Surrogate-model predictions

Within ML-HSE06, the F_O-Lu_Hf complex in HfZrO4 (Pc) (an ordered alloy) is found to have an energy released by the reaction F_O(-1) + Lu_Hf(-1) → F_O–Lu_Hf(-2) of 0.15 eV.